# Surrogate-model predictions for real and hypothetical materials (not simulated directly)

Within ML-r²SCAN, CsNaCaI3Br (Pnma) (at 300 K) is found to have a phonon thermal conductivity of the isotopically pure crystal of 0.36 W/(m·K). Li₂MgSiTe₄ (C2/m) was studied in ML-r²SCAN, where its average LTC at 300 K excluding isotope scattering, from r2SCAN Boltzmann transport calculations equals 1.41 W/(m·K).